Surrogate-model predictions

| crystal | symmetry | case | functional | remark | transition level below conduction band (-2/-4) [eV] |
|---|---|---|---|---|---|
| HfO2 | Pca21 | La on Hf's site next to interstitial Cu | ML-hybrid DFT (HSE06) | shallow levels aren't counted | 0.1 |